Properties predicted by machine learning for known or invented materials (not calculations):

With ML-r2SCAN+rVV10, we obtain for K3La2Sn2S4 (Pmmm) a shear modulus of 19.4 GPa.